Compound, Symmetry, Theory, Unscreened intraband plasma energy [eV]
orthorhombic RhRu₂Sb₃, #65, ML-DFT (r2SCAN), 4.37
tetragonal GaIr₃Sc₄, #123, ML-DFT (r2SCAN), 4.10